Estimates, from a fitted model

For each compound: ML-estimated fundamental gap [eV]; ML-estimated formation enthalpy [eV/atom]; ML-estimated linear thermal expansivity [10⁻⁶/K]; ML-estimated Young's modulus [GPa]; ML-estimated total thermal conductivity [W/mK]
Al0.57B0.43N: 5.9, -1.40, 4.2, 385, 29
Sr₀.₉₄Ca₀.₀₆ZnO₅H₆: 5.2, -1.55, 15.6, 46.6, 2.0
NdAlTeO₆: 4.8, -2.68, 6.2, 189, 5.7
Lu₀.₀₈Mg₂In₁.₉₂Se₅: 2.1, -1.02, 11.3, 44.1, 2.0
In0.28Ga0.72As: 1.1, -0.37, 6.2, 97, 10
InCr₀.₈Co₀.₂B₂O₆: 3.2, -2.38, 7.0, 208, 6.4
NaAlS₂: 4.3, -1.47, 18.1, 39.6, 3.2
GaP₀.₂₈Sb₀.₇₂: 1.0, -0.29, 6.6, 93, 8
CdInCuS₃: 1.9, -0.66, 7.5, 59, 2.2
NaIn₀.₈₄Al₀.₁₆O₂: 4.0, -2.07, 14.9, 152, 4.3
Sr₂P₂S₃O₂ (P2₁/c): 3.4, -1.85, 16.7, 50.1, 1.5
Be₅B₃O₉F: 7.8, -2.99, 8.7, 163, 7.5
GaSnNO₄: 3.1, -1.48, 9.4, 105, 3.1
HfSe₁.₁₇S₀.₈₃: 1.5, -1.61, 12.5, 61, 5.7
Rb2In2SeTe3 (C2): 1.9, -0.85, 26.2, 24.8, 0.67
Gd₂HO₃: 5.2, -3.20, 11.0, 155, 2.9
CdS₀.₇₄Se₀.₂₆: 2.2, -0.77, 3.8, 47.5, 6.0
Rb₂NaBiI₆: 1.8, -1.09, 34.8, 17.1, 0.29
Cs₂Pb₂O₇F₂: 2.6, -1.29, 23.2, 39.1, 0.9
Li₀.₈Na₁.₂O (Fm3̄m): 4.6, -1.68, 26.0, 97, 7.9
Li₂SeI₆: 1.4, -0.58, 38.8, 18.4, 0.63
Ba₄NdB₃O₁₀: 5.3, -3.18, 11.6, 82, 1.4
Nd₀.₁₄Ce₀.₈₆OSbSe₂: 0.63, -1.79, 14.6, 66, 0.74
Cd0.05Fe0.95TiAl2Se6: 0.9, -0.98, 12.3, 49.9, 1.4
EuAg₂GeSe₄: 1.8, -0.79, 13.2, 39.5, 0.56
Sr₀.₈Zn₀.₂Te: 2.5, -1.61, 16.7, 51, 1.2
As₃Se₃O₂: 2.0, -0.52, 22.3, 26.0, 1.6
LiTlTe₂: 0.54, -0.52, 19.4, 23.3, 0.9
Ba₃B₁.₇Sb₀.₃S₆: 2.9, -1.61, 16.1, 42.0, 0.9
Mg₂AgInSe₃.₀₄S₀.₉₆ (I4̄2m): 2.2, -0.97, 4.9, 43.7, 1.2
C₂.₈₈V₀.₁₂S₄ (P4̄2₁c): 2.3, 0.21, 22.9, 14.4, 2.8
Sm3.97Nd0.03Se3O4 (Amm2): 1.9, -3.02, 11.8, 94, 2.5